{"formula": "intermetallic HfV2", "sg": "Fmmm", "xc": "ML-r2SCAN meta-GGA", "unscreened plasma energy of free electrons [eV]": 2.55}